Learned estimates of DFT results for materials that may not exist:

crystal	symmetry	method	Δn (long-wavelength limit)
Ca2MgSe6U	P21/c	ML-r²SCAN+rVV10 shifted to the HSE06 gap	0.06
thortveitite-type Cd2O7V2	-	ML-r²SCAN shifted to the HSE06 gap	0.10
Be14O7SSe7	P-1	ML-r²SCAN shifted to the HSE06 gap	0.09
Pb5ZrHf4O15	Cmm2	ML-r²SCAN shifted to the HSE06 gap	0.022
C7H7N2NdO8	P-1	ML-r²SCAN+rVV10 shifted to the HSE06 gap	0.27
K5PuO6	C2/m	ML-r²SCAN shifted to the HSE06 gap	0.008
Ni2O8P2Sr	C2/c	ML-r²SCAN+U shifted to the HSE06 gap	0.017
AgAuSe3Si	P21/c	ML-r²SCAN+rVV10 shifted to the HSE06 gap	0.23
Br4CsRh	Pnna	ML-r²SCAN+U+rVV10 shifted to the HSE06 gap	0.07
Br6GeNaSc	P312	ML-r²SCAN+rVV10 shifted to the HSE06 gap	0.07
Ba2LuSi2O6F3	P4/mmm	ML-r²SCAN shifted to the HSE06 gap	0.014
Ba3C3Te	P-6m2	ML-r²SCAN shifted to the HSE06 gap	0.3